# Values estimated by a neural network for possibly hypothetical materials (not calculations)

We ran ML-r2SCAN meta-GGA on SrLa₂CuAg₂S₆(0001) surface in R3m and found that its r2SCAN-calculated adsorption energy E_ads for OOH is 4.13 eV.
When Ir₃Ni(0001) surface in P6₃/mmc is calculated with an ML model of the study of adsorption in HSE06 (starting from r2SCAN's structures), the DFT-HSE06 adsorption energy of atomic oxygen is 0.44 eV.
We ran an ML model of the study of adsorption in HSE06+D4 (starting from r2SCAN's structures) on NaCl-type thorium monoselenide(100) surface and found that its sulfur adsorption energy E_ads at the HSE06-D4 level is -2.24 eV.
We ran ML-RPBE on Mg₂Au₅AlB₂(110) surface in P4/mbm and found that its DFT-RPBE adsorption energy E_ads of C is 3.29 eV.
When Pd₃AuK₃S₂(10-1) surface in P2 is calculated with an ML model of the study of adsorption in HSE06+D4 (starting from r2SCAN's structures), the oxygen adsorption energy E_ads at the HSE06-D4 level is 1.38 eV.
We ran ML-RPBE on Y₅AsSb₄(001) surface in I4/mmm and found that its *CH₃ adsorption energy ΔE from RPBE is 1.27 eV.
We ran ML-r2SCAN meta-GGA on Sc₃CAs(010) surface in Cmcm and found that its adsorption energy E_ads of H at the r2SCAN level is -1.04 eV.
When V₅CoC₃(100) surface in C2/m is calculated with an ML model of the study of adsorption in HSE06+D4 (starting from r2SCAN's structures), the hydrogen adsorption energy E_ads at the HSE06-D4 level is -1.30 eV.
We ran ML-RPBE on Ni₃GaSi₄(011) surface in Pm and found that its *CO adsorption energy ΔE from RPBE is -0.60 eV.
We ran ML-RPBE on Pt₄Cu₃Hg₂(010) surface in Cmmm and found that its *CO adsorption energy ΔE from RPBE is -0.29 eV.
We ran ML-r2SCAN meta-GGA on the (100) surface of MnSn₂ (manganese distannide) in I4/mcm and found that its adsorption energy E_ads of H at the r2SCAN level is -0.01 eV.
When the (001) surface of Pt2SiSb in Pmmn is calculated with ML-RPBE, the DFT-RPBE adsorption energy E_ads of H is 0.00 eV.
When the (20-1) surface of Sr3Cd2As4 in C2/m is calculated with ML-RPBE, the DFT-RPBE adsorption energy E_ads of N is 1.18 eV.
We ran an ML model of the study of adsorption in HSE06+D4 (starting from r2SCAN+rVV10's structures) on Fe₂Ga₂S₅(0001) surface in P6₃/mmc and found that its CO adsorption energy (HSE06+D4) is -0.17 eV.
When Hf₇Zn₆(001) surface in I4/mmm is calculated with ML-RPBE, the DFT-RPBE adsorption energy E_ads of O is -2.56 eV.
When Dy₅NiSe₄(001) surface in I4/m is calculated with an ML model of the study of adsorption in HSE06+D4 (starting from r2SCAN's structures), the CO adsorption energy (HSE06+D4) is -2.10 eV.